Neural-network predictions for possibly hypothetical materials:

Calculations on ZrSrN2 (R-3m, #166) with ML-r²SCAN (remark: without LO-TO splitting) yield a maximum zone-center phonon frequency (no LO-TO splitting) of 589 cm^-1.